# Predictions of a model fitted to DFT for materials that may not exist

Calculations on ML SnSe contacted by Cu3Au(111) with ML-r2SCAN+rVV10 yield an energy per unit area to separate the interface into unrelaxed slabs of 1.01 J m-2.
With ML-r2SCAN meta-GGA, we obtain for Mo2Al3Sn (No. 160) a formation enthalpy of -0.10 eV per atom.
Calculations on C2/c LuNbO4(110) on P-3m1 Mg3Nb6O11(10-10), fit 2 with ML-r2SCAN+rVV10 with HSE06 band edges yield a valence band discontinuity ΔEv (positive if higher in LuNbO4) of -3.70 eV.
With ML-DD-RSH-CAM, we obtain for a La_Ag center in BaAgSeF (No. 129) (remark: further charges may be stable) a (0/+) level relative to the valence band maximum of 2.66 eV.